According to ML-r²SCAN+rVV10, bilayer phosphorus (remark: this method failed a lab check) has an ideal work of separation of 0.374 J/m2.

At the ML-r²SCAN+rVV10 level, two-layer YTe3 (remark: this method failed a lab check) shows an ideal work of separation of 0.380 J/m2.